Surrogate-model predictions

Q: What does ML-predicted HSE give for an As_O-V_O pair in monoclinic HfO2 (remark: shallow levels aren't counted)?
A: The transition level (7+/5+) below Ec is 4.55 eV.

Q: What does ML-estimated HSE give for an Ag_La-Ag_La pair in hexagonal La2O3 (remark: shallow levels aren't counted)?
A: The donor level (+/0) below Ec is 5 eV.

Task: estimate the ML-predicted HSE result for a Cl_O-Cr_i pair in beta-Ga2O3 (remark: shallow levels aren't counted).
Answer: transition level (4+/3+) below Ec 3.14 eV

Q: What does ML-estimated HSE give for a La_Zr-W_Zr pair in monoclinic ZrO2 (remark: shallow levels aren't counted)?
A: The double acceptor level (-/2-) below Ec is 0.25 eV.